Estimates, from a fitted model

For each compound: ML-estimated band-gap energy [eV]; ML-estimated thermal conductivity κ [W/(cm K)]
Ce3AlS6: 1.97, 0.0129
Ag₅.₆Ba₆Sn₁.₄S₁₆: 1.91, 0.0054
Ca₂.₄₉Y₁.₅₁Bi₃: 0.21, 0.0161
La₃MoCl₃O₆: 3.36, 0.0165
Zn₅.₈₄YSi₀.₁₆O₈: 3.32, 0.063
CsIn13Ge4S16: 2.08, 0.0113
LiZn₀.₉₆Ge₀.₀₄BO₃: 3.55, 0.0364
Zr₀.₀₅Sn₀.₉₅O₂: 3.98, 0.52